crystal, symmetry, functional, refractive index for 589 nm light polarised normal to the c axis
Eu1 Li2 Se4 Sn1, I-42m, ML-r2SCAN shifted to the HSE06 gap, 2.48
Mg3 S7 Zr2, P42/mnm, ML-r2SCAN+rVV10 shifted to the HSE06 gap, 2.82
Y3AgSnS7, P63, ML-r2SCAN shifted to the HSE06 gap, 2.78
H2 Li4 O9 W2, I4/mmm, ML-r2SCAN shifted to the HSE06 gap, 1.95
SmPrNb2O8, P4/nnc, ML-r2SCAN shifted to the HSE06 gap, 2.13
Ga1 Mg1 P1 S1, R3m, ML-r2SCAN shifted to the HSE06 gap, 2.65
FrReO4, I41/a, ML-r2SCAN shifted to the HSE06 gap, 1.82
Ac1 Ag1 F1 P1, P4/nmm, ML-r2SCAN shifted to the HSE06 gap, 3.71
I1 N1 O1 Sc2, I-4m2, ML-r2SCAN+rVV10 shifted to the HSE06 gap, 2.55
RbYTe2, P63/mmc, ML-r2SCAN shifted to the HSE06 gap, 2.74
Al1 Ir1 O3, R-3, ML-r2SCAN+U shifted to the HSE06 gap, 2.33
Cs6 O6 Te1, R-3, ML-r2SCAN shifted to the HSE06 gap, 1.86
Ag1 O6 Ra3 Ta1, R-3c, ML-r2SCAN shifted to the HSE06 gap, 2.09
Cs3K2PbF9, P-3m1, ML-r2SCAN shifted to the HSE06 gap, 1.50
F4 Sn1 Tl2, I4/mmm, ML-r2SCAN shifted to the HSE06 gap, 2.10
FrRb2PdF5, R-3, ML-r2SCAN shifted to the HSE06 gap, 1.55